# Predictions of a model fitted to DFT for known or invented materials

* amorphous gallium-tellurium-selenium (31 at.% Ga, 12 at.% Te and 57 at.% Se): ML-r²SCAN+rVV10 (remark: a learned potential made the glass) density (d) 4.79 g/cc
* Re2P on AlN(000-1): ML-r2SCAN interface energy E_int 2.45 J m-2
* monolayer MoSi2N4 on TiC(100): ML-r²SCAN+rVV10 with HSE06 band edges (remark: this method failed a lab check) Φ_Bn 0.77 eV
* α-Ta, Al as a dilute alloying solute: ML-r2SCAN solution enthalpy referenced to the pure solute element -0.41 eV
* rhenium in platinum at 450 K: ML-r2SCAN Gibbs energy of GB segregation -0.02 eV
* amorphous gallium-arsenic-selenium-sulfur (19 at.% Ga, 10 at.% As, 28 at.% Se and 43 at.% S): ML-HSE06 (remark: a learned potential made the glass) estimated band gap excluding tail states 2.07 eV
* SrGa2O4 (space group P21/c, no. 14), silicon on the gallium site: ML-DD-RSH-CAM (remark: further charges may be stable) trap level E_t − E_v (+/0) 6.62 eV
* KCaMnCl6 (space group C2/c, no. 15): ML-r²SCAN+U and HSE06 high-frequency dielectric constant ε_∞ 2.82
* amorphous aluminum-gallium-silicon-tellurium (42 at.% Al, 17 at.% Ga, 30 at.% Si and 11 at.% Te): ML-r²SCAN with HSE06's shift (remark: a learned potential made the glass; this method failed a lab check) estimated Tauc-plot optical bandgap 1.32 eV
* C12H12N2O4 (space group Cc, no. 9): ML-r²SCAN+rVV10 electron band mass 5.6 m_e
* monolayer GeSe on Pd(110): ML-r²SCAN+rVV10 with HSE06 band edges (remark: this method failed a lab check) Φ_Bn 1.00 eV
* C6H11N3 (space group C2/c, no. 15): ML-r²SCAN+rVV10 electron band mass 3.5 m_e
* a-Si20Hf7.6Bi6.9O65.5: ML-r2SCAN (remark: a learned potential made the glass) ε(0) 8.8
* In0.625Al0.375As0.9375P0.0625/In0.4375Ga0.5625As0.6875Sb0.3125 heterojunction on InP(001): ML-HSE06+SOC (remark: this method failed a lab check) valence-band edge of In0.625Al0.375As0.9375P0.0625 above that of In0.4375Ga0.5625As0.6875Sb0.3125 -0.59 eV
* Ir (space group Fm-3m, no. 225), Ge as a dilute alloying solute: ML-r2SCAN solution enthalpy referenced to the pure solute element 0.46 eV
* Fr5SeCl (space group C2/c, no. 15): ML-HSE06 estimated VBM–CBM gap 0.00 eV
* Rh4Cd2N3 (space group P-3m1, no. 164): ML-r2SCAN heat of formation 0.06 eV atom⁻¹
* BaAc2O4 (space group I-42d, no. 122): ML-HSE06 high-frequency dielectric constant ε_∞ 4.06
* IrAsS (space group Pca21): ML-r2SCAN optical dielectric constant calculated with r2SCAN 13.7
* HfMo2(111)/BaHfN2(001) interface, coincidence cell 2: ML-r²SCAN+rVV10 with HSE06 band edges (remark: this method failed a lab check) Φ_Bn 0.33 eV
* NpHf6Al5 (space group C2/m): ML-r2SCAN heat of formation -0.30 eV atom⁻¹
* Al2VO4 (space group P4122, no. 91): ML-r²SCAN+U B_0 217 GPa
* Ca2Si (space group Pnma, no. 62), temperature: 300 K: ML-r2SCAN lattice thermal conductivity without isotope scattering 2.37 W m-1 K-1
* Ca2Pd3O8 (space group R-3m): ML-r²SCAN and HSE06 static dielectric constant κ 9.5